ML-r2SCAN+rVV10 gives the (110) CsNdTe₄ surface (space group P4/nbm) a γ_surf of 0.46 J/m².
ML-r²SCAN gives the (102̄) SO₃ surface (space group P2₁/c) a γ_surf of 0.04 J/m².
ML-r²SCAN gives the (101) FePd₆Sn surface (space group P4/mmm) a γ_surf of 1.65 J/m².
ML-r²SCAN gives the (110) Ti₃Sn surface (space group Pm3̄m) a γ_surf of 1.78 J/m².
ML-r2SCAN+rVV10 gives the (001) NiMnFeTe₃ surface (space group P2₁/m) a γ_surf of 0.19 J/m².
ML-LDA gives the (010) Fe₂CoZnC surface (space group C2/m) a γ_surf of 2.45 J/m².
ML-r2SCAN+rVV10 gives the (001) Rb₂CuAs surface (space group Cmcm) a γ_surf of 0.38 J/m².
ML-r2SCAN+rVV10 predicts that the (112̄4) Y₁₄NbCoIr₁₃ surface (space group P6₃/mmc) has a γ_surf of 1.85 J/m².
ML-r²SCAN predicts that the (001) Li₃Sb₂AsO₆ surface (space group C2/c) has a γ_surf of 0.18 J/m².
ML-r2SCAN+rVV10 gives the (105) CaZnSnS₃ surface (space group I4̄2d) a γ_surf of 0.52 J/m².
ML-r²SCAN gives the (411) InAlSe₂ surface (space group I4/mcm) a γ_surf of 0.23 J/m².
ML-r²SCAN predicts that the (114) Pd₆CuAl₅ surface (space group Immm) has a γ_surf of 1.48 J/m².
ML-r²SCAN gives the (011̄5) K₆AlGe₂ surface (space group R3̄m) a γ_surf of 0.16 J/m².
ML-r2SCAN+rVV10 gives the (101̄) Sr₄Ge₃Se₄S₆ surface (space group P2/m) a γ_surf of 0.46 J/m².
ML-r²SCAN predicts that the (100) HfPt₂Cu surface (space group P4/mmm) has a γ_surf of 2.09 J/m².
ML-r2SCAN+rVV10 predicts that the (110) Na₂Ca₂Tl₂AgPb surface (space group Pn3̄m) has a γ_surf of 0.65 J/m².